Surrogate-model predictions

| Crystal | Functional | Remark | Work of separation [J/m²] |
|---|---|---|---|
| film of cubic CoGa(110) on Heusler Co2FeSi(111) | ML-estimated r2SCAN+rVV10 | - | 3.77 |
| Fd-3m SrPd2(111) on Pnma SrCaGe(001) | ML-estimated r2SCAN+rVV10 | this method failed a lab check: work of separation | 1.61 |
| film of cubic AlP(111)B on hexagonal SrCuAs(0001) | ML-estimated r2SCAN+rVV10 | - | 1.07 |
| film of HfO2(010) [Pbca] on β-NaN3(01-12) | ML-estimated r2SCAN+rVV10 | - | 0.96 |
| SiO2(100) (rutile type)/Sc(0001) interface | ML-estimated r2SCAN+rVV10 | this method failed a lab check: a work of adhesion's change between two substrates | 2.06 |
| film of delafossite PtCoO2(0001) on orthorhombic YAlO3(100) | ML-estimated r2SCAN+rVV10 | this method failed a lab check: work of separation | 2.7 |
| film of cubic V3Ge(100) on monoclinic Pd7Se2(10-1) | ML-estimated r2SCAN+rVV10 | - | 3.95 |
| film of cubic AuZn(111) on rhombohedral LaCuO3(01-12) | ML-estimated r2SCAN+rVV10 | - | 3.52 |
| Im-3m Na(110) on P42/nmc Nb4O5(100) | ML-estimated r2SCAN+rVV10 | - | 1.35 |
| I222 Ag2BaSnS4(001) on Pnma SrY2O4(001) | ML-estimated r2SCAN+rVV10 | - | 0.62 |
| ζ-Fe2N-type V2C(110)/Sc(0001) interface | ML-estimated r2SCAN+rVV10 | this method has passed no lab check, and failed one on pairs that react | 3.61 |
| film of tetragonal Ga2AsP(100) [zincblende (110)] on C-type Pr2O3(110) | ML-estimated r2SCAN+rVV10 | - | 1.53 |
| Im-3m Na(100) on Pm-3m YPt3(110) | ML-estimated r2SCAN+rVV10 | - | 2.24 |
| film of cubic Cu3Au(111) on orthorhombic RuAs2(001) | ML-estimated r2SCAN+rVV10 | this method failed a lab check: work of separation | 2.28 |
| TaN-terminated TaN(11−21) (ε-TaN type)/Os(0001) interface | ML-estimated r2SCAN+rVV10 | this method has passed no lab check, and failed one on pairs that react | 3.65 |
| Fm-3m Cu(111) on Pm-3m KHgF3(100) | ML-estimated r2SCAN+rVV10 | this method failed a lab check: work of separation | 2.22 |
| lithiophosphate-type Li3PO4(010)/Cr(110) interface | ML-estimated r2SCAN+rVV10 | this method failed a lab check: a work of adhesion's change between two substrates | 1.01 |
| film of bcc W(100) on cubic YIr2(111) | ML-estimated r2SCAN+rVV10 | - | 4.61 |
| film of D03 LaMg3(111) on triclinic CaGe2O5(010) | ML-estimated r2SCAN+rVV10 | this method failed a lab check: work of separation | 2.15 |
| film of monoclinic Ga4GeO8(20-1) on hexagonal MgTe(10-10) | ML-estimated r2SCAN+rVV10 | - | 0.86 |
| P21/m HfTe3(001) on P63mc CdSe(11-20) | ML-estimated r2SCAN+rVV10 | this method failed a lab check: work of separation | 0.24 |
| film of orthorhombic LaRh(010) on tetragonal Ba3TiS5(001) | ML-estimated r2SCAN+rVV10 | this method failed a lab check: work of separation | 0.77 |
| film of tetragonal NbAs(101) on rhombohedral RbDyO2(0001) | ML-estimated r2SCAN+rVV10 | this method failed a lab check: work of separation | 0.48 |
| film of trigonal ZrS2(0001) on trigonal MgCl2(0001) | ML-estimated r2SCAN+rVV10 | - | 0.22 |
| film of hexagonal ScB2(11-20) on fcc Cu(111) | ML-estimated r2SCAN+rVV10 | - | 3.43 |
| V-terminated 211 MAX-type V2AlC(0001)/Pt(001) interface | ML-estimated r2SCAN+rVV10 | this method has passed no lab check, and failed one on pairs that react | 6.11 |
| Fm-3m CoSi2(110) on P6/mmm LaCu2(0001) | ML-estimated r2SCAN+rVV10 | - | 2.95 |
| film of cubic NiAl(110) on cubic LaMg(110) | ML-estimated r2SCAN+rVV10 | - | 2.5 |
| Im-3m Na(100) on Fm-3m CaSe(100) | ML-estimated r2SCAN+rVV10 | this method failed a lab check: work of separation | 0.43 |
| film of rhombohedral Bi(01-12) on tetragonal TeO2(101) | ML-estimated r2SCAN+rVV10 | this method failed a lab check: work of separation | 0.36 |
| film of cubic CdSe(110) on tetragonal MgSiAs2(100) | ML-estimated r2SCAN+rVV10 | - | 0.79 |
| film of tetragonal Mn2Au(001) on ε-Cu15Si4(110) | ML-estimated r2SCAN+rVV10 | - | 2.98 |